Within ML-r²SCAN+rVV10 with HSE06 band edges, Fd-3m LaMg2(111) on P-3m1 HfS2(0001) (remark: this method failed a lab check) is found to have an electron barrier of 0.19 eV.
Within ML-r²SCAN+rVV10 with HSE06 band edges, a ZrRu(110) contact on CaCN2(01-12) (remark: this method failed a lab check) is found to have an electron barrier of 1.78 eV.
a Zr3AlN(001) contact on Si2CN4(100) was studied in ML-r²SCAN+rVV10 with HSE06 band edges (remark: this method failed a lab check), where its electron barrier equals 2.64 eV.
Within ML-r²SCAN+rVV10 with HSE06 band edges, Pm-3m FeRh(100) on P4/ncc Sr3SiO5(110) (remark: this method failed a lab check) is found to have an electron barrier of 2.99 eV.
Within ML-r²SCAN+rVV10 with HSE06 band edges, a LaSn3(100) contact on Ca4Bi2O(001) (remark: this method failed a lab check) is found to have an electron barrier of 0.56 eV.
P6/mmm YSi2(10-10) on Fm-3m LiH(100) was studied in ML-r²SCAN+rVV10 with HSE06 band edges (remark: this method failed a lab check), where its electron barrier equals 2.15 eV.
Within ML-r²SCAN+rVV10 with HSE06 band edges, a CoSi2(110) contact on In4Te3(010) (remark: this method failed a lab check) is found to have an electron barrier of 0.32 eV.
an Al(100) contact on Pb2ZrTiO6(100) [perovskite (110)] was studied in ML-r²SCAN+rVV10 with HSE06 band edges (remark: this method failed a lab check), where its electron barrier equals 0.48 eV.
Im-3m Ta(110) on Pbcm PbO(100) was studied in ML-r²SCAN+rVV10 with HSE06 band edges (remark: this method failed a lab check), where its electron barrier equals 0.45 eV.
Within ML-r²SCAN+rVV10 with HSE06 band edges, Fm-3m Cu(111) on R-3m MgCN2(01-12), fit 2 (remark: this method failed a lab check) is found to have an electron barrier of 2.58 eV.
P-6m2 WN(10-12) on Fm-3m CaO(100) was studied in ML-r²SCAN+rVV10 with HSE06 band edges (remark: this method failed a lab check), where its electron barrier equals 1.53 eV.
Within ML-r²SCAN+rVV10 with HSE06 band edges, a Ni2Si(100) contact on BaF2(111) (remark: this method failed a lab check) is found to have an electron barrier of 2.81 eV.
a NdMg2(111) contact on Li2O(111) was studied in ML-r²SCAN+rVV10 with HSE06 band edges (remark: this method failed a lab check; 4f levels left out), where its electron barrier equals 2.89 eV.
a Hf(10-10) contact on BaCO3(100) was studied in ML-r²SCAN+rVV10 with HSE06 band edges (remark: this method failed a lab check), where its electron barrier equals 1.77 eV.
Fm-3m Ag(110) on C2/m Lu2Si2O7(010) was studied in ML-r²SCAN+rVV10 with HSE06 band edges (remark: this method failed a lab check), where its electron barrier equals 3.14 eV.
Within ML-r²SCAN+rVV10 with HSE06 band edges, an Au(110) contact on B4C(010) (remark: this method failed a lab check) is found to have an electron barrier of 2.35 eV.
I4/mcm Ta2Ni(110) on Fm-3m NiO(100) was studied in ML-r²SCAN+rVV10 with HSE06 band edges (remark: this method failed a lab check), where its electron barrier equals 2.26 eV.
Within ML-r²SCAN+rVV10 with HSE06 band edges, Pnma Ir2Si(010) on R3c BiAlO3(11-20) (remark: this method failed a lab check) is found to have an electron barrier of 1.08 eV.
P6/mmm TaB2(10-11) on I-42d ZnSnP2(110) was studied in ML-r²SCAN+rVV10 with HSE06 band edges (remark: this method failed a lab check), where its electron barrier equals 0.71 eV.
Within ML-r²SCAN+rVV10 with HSE06 band edges, Cmc21 WP2(111) on P-3m1 Pr2O2S(0001), fit 4 (remark: this method failed a lab check; 4f levels left out) is found to have an electron barrier of 1.42 eV.
Within ML-r²SCAN+rVV10 with HSE06 band edges, a Ti3O(10-11) contact on SiO2(110) (I-42d) (remark: this method failed a lab check) is found to have an electron barrier of 2.37 eV.
a ZrB2(10-11) contact on AlAs(111)A was studied in ML-r²SCAN+rVV10 with HSE06 band edges (remark: this method failed a lab check), where its electron barrier equals 0.87 eV.
Within ML-r²SCAN+rVV10 with HSE06 band edges, a WB(001) contact on ScTaO4(010) (remark: this method failed a lab check) is found to have an electron barrier of 1.58 eV.
Within ML-r²SCAN+rVV10 with HSE06 band edges, a Ta4N5(001) contact on AlP(110) (remark: this method failed a lab check) is found to have an electron barrier of 0.81 eV.
Within ML-r²SCAN+rVV10 with HSE06 band edges, Fddd TiSi2(010) on R-3 NiTiO3(0001) (remark: this method failed a lab check) is found to have an electron barrier of 1.05 eV.
a Re(0001) contact on Ca2V2O7(001) was studied in ML-r²SCAN+rVV10 with HSE06 band edges (remark: this method failed a lab check), where its electron barrier equals 0.71 eV.
I4/mmm In(101) on Pnma BaSi2O5(100) was studied in ML-r²SCAN+rVV10 with HSE06 band edges (remark: this method failed a lab check), where its electron barrier equals 2.49 eV.
Within ML-r²SCAN+rVV10 with HSE06 band edges, a TbAs(100) contact on PtS(101) (remark: this method failed a lab check; 4f levels left out) is found to have an electron barrier of 0.68 eV.
Within ML-r²SCAN+rVV10 with HSE06 band edges, an Er(0001) contact on triclinic HfZrO4(001) [baddeleyite (001)], coincidence cell 2 (remark: this method failed a lab check; 4f levels left out) is found to have an electron barrier of 0.77 eV.
Within ML-r²SCAN+rVV10 with HSE06 band edges, a NbAs2(001) contact on Ga2AsP(001) [zincblende (100)] (remark: this method failed a lab check) is found to have an electron barrier of 1.19 eV.
Within ML-r²SCAN+rVV10 with HSE06 band edges, a Ta(110) contact on TlInS2(0001) (remark: this method failed a lab check) is found to have an electron barrier of -0.14 eV.
Fm-3m Al(110) on Pm-3m ScF3(110) was studied in ML-r²SCAN+rVV10 with HSE06 band edges (remark: this method failed a lab check), where its electron barrier equals 1.64 eV.